Estimated by a model fitted to DFT

1. Fm-3m RbCl(100)/Fm-3m CaF2(111) stack: estimated r2SCAN+rVV10 work of separation (WoS) 0.3 J m⁻²
2. R-3m B6P(01-12)/P6_3/mmc MoTe2(0001) stack: estimated r2SCAN+rVV10 work of separation (WoS) 0.6 J m⁻²